Surrogate-model predictions (not first-principles results)

glassy Ga–La–O (20.8 at.% Ga, 19.2 at.% La and 60 at.% O); ML-HSE (remark: a learned potential made the glass); predicted band gap E$_{g}$ including band-tail states: 4.71 eV
glassy Si–Sr–Y–O (21.2 at.% Si, 10.6 at.% Sr, 6.1 at.% Y and 62.1 at.% O); ML-HSE (remark: a learned potential made the glass); predicted band gap E$_{g}$ including band-tail states: 5.53 eV
glassy Al–Sr–Ta–O–N (34.8 at.% Al, 4.1 at.% Sr, 2.5 at.% Ta, 50.3 at.% O and 8.2 at.% N); ML-r²SCAN (remark: a learned potential made the glass); predicted band gap E$_{g}$ including band-tail states: 3.40 eV
glassy La–Al–Si–O (19.3 at.% La, 16.9 at.% Al, 3.1 at.% Si and 60.6 at.% O); ML-r²SCAN (remark: a learned potential made the glass); predicted band gap E$_{g}$ including band-tail states: 4.15 eV
glassy GeSiSbSeS (atomic ratio Ge:Si:Sb:Se:S = 5:26:7:47:15); ML-r2SCAN+D3 (remark: a learned potential made the glass); predicted band gap (tail states excluded): 2.12 eV
amorphous Sb90Al10 oxynitride with 36% N; ML-r²SCAN (remark: a learned potential made the glass); predicted band gap E$_{g}$ including band-tail states: 1.95 eV
glassy GaGeSbTe (atomic ratio Ga:Ge:Sb:Te = 41:6:26:27); ML-r2SCAN+D3 (remark: a learned potential made the glass); predicted band gap (tail states excluded): 1.22 eV
glassy Si–Ti–Al–O (21.3 at.% Si, 6.9 at.% Ti, 6.2 at.% Al and 65.6 at.% O); ML-HSE (remark: a learned potential made the glass); predicted band gap E$_{g}$ including band-tail states: 4.54 eV
amorphous As17Ga10Ge12Se61; ML-HSE (remark: a learned potential made the glass); predicted band gap (tail states excluded): 2.21 eV
amorphous Be49Si29Sc22 oxide; ML-HSE (remark: a learned potential made the glass); predicted band gap E$_{g}$ including band-tail states: 5.54 eV
glassy Sc–Al–O–N (25.3 at.% Sc, 19.1 at.% Al, 34 at.% O and 21.7 at.% N); ML-r²SCAN (remark: a learned potential made the glass); predicted band gap E$_{g}$ including band-tail states: 2.86 eV
glassy GaAsTeSe (atomic ratio Ga:As:Te:Se = 24:25:41:10); ML-r2SCAN+D3 (remark: a learned potential made the glass); predicted band gap (tail states excluded): 1.24 eV
glassy Si–Sc–O–N (27.3 at.% Si, 8.2 at.% Sc, 60 at.% O and 4.5 at.% N); ML-r²SCAN (remark: a learned potential made the glass); predicted band gap E$_{g}$ including band-tail states: 3.77 eV
glassy Mg–La–Si–O (31.7 at.% Mg, 8.6 at.% La, 5 at.% Si and 54.6 at.% O); ML-HSE (remark: a learned potential made the glass); predicted band gap E$_{g}$ including band-tail states: 4.84 eV
amorphous As22Sb3Se75; ML-HSE (remark: a learned potential made the glass); predicted band gap (tail states excluded): 2.06 eV
glassy Si–La–Al–Mg–O (14.6 at.% Si, 10.7 at.% La, 6.9 at.% Al, 6.1 at.% Mg and 61.7 at.% O); ML-HSE (remark: a learned potential made the glass); predicted band gap E$_{g}$ including band-tail states: 5.60 eV
glassy SiAsSbTeSe (atomic ratio Si:As:Sb:Te:Se = 5:34:23:15:23); ML-HSE (remark: a learned potential made the glass); predicted band gap (tail states excluded): 1.57 eV
amorphous As14Ge12Te65Se9; ML-HSE (remark: a learned potential made the glass); predicted band gap (tail states excluded): 1.37 eV
glassy GeSiAsTeSe (atomic ratio Ge:Si:As:Te:Se = 12:13:24:26:25); ML-HSE (remark: a learned potential made the glass); predicted band gap (tail states excluded): 1.77 eV
glassy TeSe (atomic ratio Te:Se = 83:17); ML-HSE (remark: a learned potential made the glass); predicted band gap (tail states excluded): 1.15 eV
amorphous Ge32As12Se56; ML-HSE (remark: a learned potential made the glass); predicted band gap (tail states excluded): 2.03 eV
amorphous Si92Al8 oxynitride with 33% N; ML-HSE (remark: a learned potential made the glass); predicted band gap E$_{g}$ including band-tail states: 4.78 eV
glassy GaGeAsTe (atomic ratio Ga:Ge:As:Te = 14:30:21:35); ML-HSE (remark: a learned potential made the glass); predicted band gap (tail states excluded): 1.45 eV
glassy Al–Si–Ti–O–N (23.3 at.% Al, 14.7 at.% Si, 2.9 at.% Ti, 37.3 at.% O and 21.9 at.% N); ML-HSE (remark: a learned potential made the glass); predicted band gap E$_{g}$ including band-tail states: 3.35 eV